Within ML-r²SCAN+rVV10, TiN (001) deposited on NbB (010) (remark: this method failed a lab check) is found to have an ideal work of separation of 2.8 J m-2.

Within ML-r²SCAN+rVV10, Os (0001) deposited on HfSiO4 (101) (remark: this method failed a lab check) is found to have an ideal work of separation of 1.3 J m-2.

Cd (0001) deposited on InTaO4 (−111) was studied in ML-r²SCAN+rVV10 (remark: this method failed a lab check), where its ideal work of separation equals 0.6 J m-2.

Within ML-r²SCAN+rVV10, CuAu (101) deposited on TiSi-terminated Ti5Si3 (10−11) (remark: this method failed a lab check) is found to have an ideal work of separation of 3.0 J m-2.

Zr (0001) deposited on PtSi (111) was studied in ML-r²SCAN+rVV10 (remark: this method failed a lab check), where its ideal work of separation equals 4.1 J m-2.

Bi (0001) deposited on Sb2O3 (100) was studied in ML-r²SCAN+rVV10 (remark: this method failed a lab check), where its ideal work of separation equals 0.2 J m-2.

Rh (001) deposited on TaB (101) was studied in ML-r²SCAN+rVV10 (remark: this method failed a lab check), where its ideal work of separation equals 5.3 J m-2.

Within ML-r²SCAN+rVV10, Re (0001) deposited on Li2CO3 (001) (remark: this method failed a lab check) is found to have an ideal work of separation of 0.5 J m-2.

Within ML-r²SCAN+rVV10, V (110) deposited on AlF3 (11−20) (remark: this method failed a lab check) is found to have an ideal work of separation of 1.1 J m-2.

Au(111) on Mg-ended KMgF3(001) (cubic perovskite structure) was studied in ML-r²SCAN+rVV10 (remark: this method failed a lab check), where its ideal work of separation equals 0.5 J m-2.

Within ML-r²SCAN+rVV10, Zr (0001) deposited on AlF3 (11−20) (remark: this method failed a lab check) is found to have an ideal work of separation of 1.2 J m-2.

Within ML-r²SCAN+rVV10, Ni (001) deposited on KMgF3 (110) (remark: this method failed a lab check) is found to have an ideal work of separation of 0.7 J m-2.

Within ML-r²SCAN+rVV10, Al (001) deposited on PbF2 (111) (remark: this method failed a lab check) is found to have an ideal work of separation of 0.7 J m-2.

Within ML-r²SCAN+rVV10, Pt3Sn (111) deposited on HfGeO4 (001) (remark: this method failed a lab check) is found to have an ideal work of separation of 0.8 J m-2.

Within ML-r²SCAN+rVV10, K (110) deposited on W-terminated WC (0001) (remark: this method failed a lab check) is found to have an ideal work of separation of 1.1 J m-2.

Cu (111) deposited on Ti-terminated TiB2 (0001) was studied in ML-r²SCAN+rVV10 (remark: this method failed a lab check), where its ideal work of separation equals 4.4 J m-2.

Within ML-r²SCAN+rVV10, CuZn(110) on TaB(101) (CrB structure) (remark: this method failed a lab check) is found to have an ideal work of separation of 3.3 J m-2.

Within ML-r²SCAN+rVV10, Pd(111) on Ta2C(0001) (anti-CdI2 structure) (remark: this method failed a lab check) is found to have an ideal work of separation of 5.6 J m-2.

Ca(111) on YF3(001) (β-YF3 structure) was studied in ML-r²SCAN+rVV10 (remark: this method failed a lab check), where its ideal work of separation equals 1.0 J m-2.

Within ML-r²SCAN+rVV10, Cu (111) deposited on Pd2Si (0001) (remark: this method failed a lab check) is found to have an ideal work of separation of 2.9 J m-2.

CuAu (101) deposited on Ta-terminated tungsten carbide-type TaN (10−11) was studied in ML-r²SCAN+rVV10 (remark: this method failed a lab check), where its ideal work of separation equals 3.6 J m-2.

CoAl (110) deposited on WO2 (100) was studied in ML-r²SCAN+rVV10 (remark: this method failed a lab check), where its ideal work of separation equals 2.0 J m-2.

Within ML-r²SCAN+rVV10, Pt (111) deposited on Pd2Si (0001) (remark: this method failed a lab check) is found to have an ideal work of separation of 3.5 J m-2.

Within ML-r²SCAN+rVV10, Cu3Au (111) deposited on Ti2N (110) (remark: this method failed a lab check) is found to have an ideal work of separation of 3.1 J m-2.